A machine-learned model estimated all of the following values to approximate the stated functional; they are not calculations or measurements. Some random noise has been added.

Going by ML-r²SCAN, the segregation energy for an interstitial Pd atom at the interface of SiGe (110) with an overlayer of Pb (remark: an idealized interface) should be -1.6 eV.
The predicted pair binding energy (neutral defects, isolated defects minus complex) for P on Ge's site next to Se on Ge's site in zinc-blende SiGe (F-43m, an ordered alloy), using ML-HSE06, is about -0.1 eV.
For reference, the ML-r²SCAN energy of segregation (dopant at the optimal interface site minus dopant in the semiconductor) for substitutional Se on the Si site at the Si (110) face beneath a layer of LaGe (relaxed from COD 7222537) (remark: an idealized interface) is -2.9 eV.
The association energy for neutral pair from neutral constituents (energy cost of separating the pair) that ML-HSE06 assigns to N on O's site next to interstitial Au in rhombohedral LaAlO3 (R-3c) is 0.91 eV.
Within ML-r²SCAN+rVV10, the relaxed work of separation (cost per unit area of detaching the film, with the impurity on the more favourable face) for the W (110)/Pd₂Si (0001) (Fe2P structure) junction incorporating 1.4e14 Si atoms per square centimetre (remark: this method has passed no lab check, and failed one on pairs that react) comes to 4.06 J/m^2.
Using ML-HSE06, we find that the E$_{bind}$ (neutral defects, energy cost of separating the pair) for a N–Ni defect pair ($\mathrm{N_{i}}$–$\mathrm{Ni_{i}}$) in zinc-blende GeSi (F$\bar{4}$3m, No. 216, ordered arrangement of the alloy atoms) is 1.95 eV.
Using ML-HSE06, we find that the complex binding energy (neutral defects, energy released on pairing) for Mg on Ga's site next to Pt on Ga's site in zinc-blende GaSb (F-43m) is about 0.16 eV.
ML-r²SCAN segregation energy for Li at an interstitial site in the interfacial region of ScAs/Ge (111) (remark: an idealized interface): 0.0 eV.
Note on the complex formed when the Fe interstitial joins a vacancy whose nearest neighbours include three Te in Si-I (remark: all defects neutral): stepwise interstitial binding energy with ML-HSE06 is 1.1 eV.
ML-r²SCAN+rVV10 relaxed separation work (lower of the values for leaving the impurity on the film or on the substrate) for a layer of La (111) on a substrate of PdSi (011) (MnP structure) with O at 1.30 monolayer coverage sandwiched between them (remark: this method has passed no lab check, and failed one on pairs that react): 2.16 J/m^2.
The predicted relaxed separation work (lower of the values for leaving the impurity on the film or on the substrate) for the Ir (111)/ZnTiO₃ (0001) (ilmenite structure) stack with C at an areal density of 11.3 nm^-2 between the layers (remark: not checked against measurements), using ML-r²SCAN, is 0.8 J/m^2.
For the interstitial-to-cluster binding energy of an interstitial Fe atom bound to the As4V complex in diamond-cubic Ge (Fd-3m) (remark: all defects neutral), ML-HSE06 yields 2.8 eV.
Question: For HfSi₂ (101) (C49 structure) coated with NiAl (110), with O at 4.0 atoms per nm² at the boundary (remark: not checked against measurements), what is the relaxed adhesion energy (work per area to split the interface, minimized over which surface keeps the impurity) in ML-r²SCAN? Answer: 1.6 J/m^2.
Note that the ML-r²SCAN segregation energy (best interface site versus semiconductor bulk, negative values favour pile-up) for the Mo₃Si/Ge (110) interface with Sb at a site normally held by Ge (remark: an idealized interface) is -1.4 eV.
In this work, the work of separation for Rh (111) on OsO₂ (101) (rutile structure) with N at a coverage of 0.73 ML where the two meet (remark: this method has passed no lab check, and failed one on pairs that react) at the ML-r²SCAN+rVV10 level is 0.95 J/m^2.
